ML-r²SCAN with HSE06's shift gives amorphous La61Ca32Zr7 oxide (remark: a learned potential made the glass; this method failed a lab check) a predicted Tauc gap of 4.81 eV.

ML-r²SCAN with HSE06's shift predicts that amorphous Sr67Si33 oxynitride with 32% N (remark: a learned potential made the glass; this method failed a lab check) has a predicted Tauc gap of 3.44 eV.

ML-r²SCAN with HSE06's shift predicts that melt-quenched amorphous Al41Sc32Se27 (at.%) (remark: a learned potential made the glass; this method failed a lab check) has a predicted Tauc gap of 2.61 eV.

ML-r²SCAN with HSE06's shift predicts that melt-quenched amorphous As37Se20S43 (at.%) (remark: a learned potential made the glass; this method failed a lab check) has a predicted Tauc gap of 1.87 eV.

ML-r²SCAN with HSE06's shift gives melt-quenched amorphous Zr16Sb7Se77 (at.%) (remark: a learned potential made the glass; this method failed a lab check) a predicted Tauc gap of 1.42 eV.

ML-r²SCAN with HSE06's shift predicts that amorphous Ge35As11Se54 (remark: a learned potential made the glass; this method failed a lab check) has a predicted Tauc gap of 1.25 eV.

ML-r²SCAN with HSE06's shift predicts that amorphous Nb44Sr29Ti14N13 oxide (remark: a learned potential made the glass; this method failed a lab check) has a predicted Tauc gap of 4.27 eV.

ML-r²SCAN with HSE06's shift gives melt-quenched amorphous B0.8Si0.2O1.105N0.33 (remark: a learned potential made the glass; this method failed a lab check) a predicted Tauc gap of 5.57 eV.

ML-r²SCAN with HSE06's shift predicts that melt-quenched amorphous (TiO2)0.81(Nb2O5)0.113(Ta2O5)0.077 (remark: a learned potential made the glass; this method failed a lab check) has a predicted Tauc gap of 4.07 eV.

ML-r²SCAN with HSE06's shift gives melt-quenched amorphous Ge26Te42Se4S28 (at.%) (remark: a learned potential made the glass; this method failed a lab check) a predicted Tauc gap of 0.87 eV.

ML-r²SCAN with HSE06's shift predicts that amorphous Si80Sc20 oxynitride with 37% N (remark: a learned potential made the glass; this method failed a lab check) has a predicted Tauc gap of 4.70 eV.

ML-r²SCAN with HSE06's shift predicts that amorphous Si89Ti11 oxide (remark: a learned potential made the glass; this method failed a lab check) has a predicted Tauc gap of 5.19 eV.

ML-r²SCAN with HSE06's shift predicts that melt-quenched amorphous As14Te61Se25 (at.%) (remark: a learned potential made the glass; this method failed a lab check) has a predicted Tauc gap of 0.67 eV.

ML-r²SCAN with HSE06's shift gives melt-quenched amorphous (HfO2)0.532(ZnO)0.404(Ga2O3)0.064 (remark: a learned potential made the glass; this method failed a lab check) a predicted Tauc gap of 4.49 eV.

ML-r²SCAN with HSE06's shift gives amorphous Al76Mo24 oxide (remark: a learned potential made the glass; this method failed a lab check) a predicted Tauc gap of 3.99 eV.

ML-r²SCAN with HSE06's shift gives melt-quenched amorphous Ag39As43S18 (at.%) (remark: a learned potential made the glass; this method failed a lab check) a predicted Tauc gap of 0.67 eV.

ML-r²SCAN with HSE06's shift gives amorphous Fe73Si13Ga9Nb5 oxide (remark: a learned potential made the glass; this method failed a lab check) a predicted Tauc gap of 4.01 eV.

ML-r²SCAN with HSE06's shift predicts that amorphous Si79Co21 oxynitride with 62% N (remark: a learned potential made the glass; this method failed a lab check) has a predicted Tauc gap of 3.83 eV.

ML-r²SCAN with HSE06's shift predicts that amorphous P44Hf42Ba8Al6 oxide (remark: a learned potential made the glass; this method failed a lab check) has a predicted Tauc gap of 6.29 eV.

ML-r²SCAN with HSE06's shift gives melt-quenched amorphous Nb41As17Sb26S16 (at.%) (remark: a learned potential made the glass; this method failed a lab check) a predicted Tauc gap of 1.83 eV.

ML-r²SCAN with HSE06's shift gives amorphous Si40Al28K25Sr7 oxide (remark: a learned potential made the glass; this method failed a lab check) a predicted Tauc gap of 5.89 eV.

ML-r²SCAN with HSE06's shift gives amorphous Si80Zn11Ti9 oxide (remark: a learned potential made the glass; this method failed a lab check) a predicted Tauc gap of 4.82 eV.

ML-r²SCAN with HSE06's shift predicts that melt-quenched amorphous (ZrO2)0.64(TiO2)0.236(Al2O3)0.073(Y2O3)0.051 (remark: a learned potential made the glass; this method failed a lab check) has a predicted Tauc gap of 4.45 eV.

ML-r²SCAN with HSE06's shift predicts that melt-quenched amorphous (SiO2)0.54(GeO2)0.29(CaO)0.17 (remark: a learned potential made the glass; this method failed a lab check) has a predicted Tauc gap of 5.53 eV.